Estimates, from a fitted model

Columns: ML-estimated volume per atom [Å³/atom]; ML-estimated heat of formation [eV/at.]; ML-estimated bulk modulus [GPa]
DyTaH₅CO₇, 10.3, -1.98, 58
EuScCuTe₃ [Cmcm, no. 63], 27, -1.27, 40.4
FeN₆, 14.0, 0.59, 21.8
Li2EuTa2O7 [I4/mmm], 11.8, -3.05, 122
NaAlPt, 18.5, -0.64, 75
CsGaH₄, 19.4, -0.25, 9.2
Y₄N₂O₃, 14.9, -3.02, 141
SnH₆C₂.₉₇Ba₀.₀₃I₃NO, 18.5, -0.34, 10.1
Sr₁₁Ca₆F₃₄, 15.2, -4.22, 72
Dy₀.₂Ho₁.₈Sn₂O₇, 12.6, -2.92, 196
AlGeP3, 18.5, -0.34, 81
Nd₄S₃O₄ [Amm2, no. 38], 18.6, -3.11, 95
Y₃CuS₃O₂, 17.3, -2.65, 99
HoCr3In4O12, 11.2, -2.34, 200
V₂NiO₄, 10.3, -2.21, 176
BiAl₂Se₄F, 23, -1.17, 42.2
KVAs0.15P1.85O8, 13.7, -2.42, 34.1
YbEuGe4O7, 15.0, -2.25, 80
Ca11Zn6As12 [C2/m], 24, -1.03, 54
ErAl2Ga2, 18.8, -0.45, 78
Ni₀.₈Zn₀.₂Ru₅C₁₇O₁₆, 16.7, -0.64, 21.5
YCaBrO2, 18.4, -3.36, 69
HfFe, 15.7, -0.29, 163
Ba2NdLaNaO8, 16.2, -2.75, 86
SnS₃, 23, -0.49, 28.4
Sr₆Ho₄TmS₁₁F₅, 22, -2.87, 67
B₅FMgO₁₁Si, 10.0, -2.88, 133
Eu₂.₉₇Ru₀.₀₃Cu₂, 29, -0.17, 25.3
TaRuSi₂, 14.2, -0.56, 219
Pd₀.₉Ga₂.₁B, 13.6, -0.31, 125
CoSbMoH₂O₇ [P1̄, no. 2], 11.9, -1.53, 48.9
Nd₂SiCO₇ [P1̄, no. 2], 12.3, -3.15, 114